Surrogate-model predictions for possibly hypothetical materials

With ML-hybrid DFT (HSE06), we obtain for calcium orthotellurate (Ca3TeO6) (space group Pm-3n) an optical reflectivity at photon energies below E_g of 0.08. With ML-hybrid DFT (HSE06), we obtain for cadmium aluminate (CdAl2O4) (space group P4/mnc) an optical reflectivity at photon energies below E_g of 0.08.